These calculated values have been blurred a little, so none is exact

formula & symmetry & system & method & remark & result \\
\hline
GaP & - & tungsten interstitial migration, q=0 & approximate HSE06 & If the spin changes on the way, to 2 unpaired electrons, the barrier in r2SCAN in the smaller cell could be as low as 2.00 eV; If the spin changes on the way, to 4 unpaired electrons, the barrier in r2SCAN could be as low as 1.76 eV; If the spin changes on the way, to 4 unpaired electrons, the barrier in HSE06 could be as low as 1.84 eV & migration barrier (in all three dimensions) 2.89 eV \\
ZrO2 & P21/c, No. 14 & nickel interstitial migration, monoclinic, q=+2 & approximate r2SCAN & At the highest saddle the closed shell isn't the lowest electronic state; If the spin changes on the way, to 2 unpaired electrons, the barrier in r2SCAN could be as low as 3.06 eV; If the spin changes on the way, to 2 unpaired electrons, the barrier in HSE06 could be as low as 2.79 eV & migration barrier (within the (1 0 0) plane) 4.05 eV \\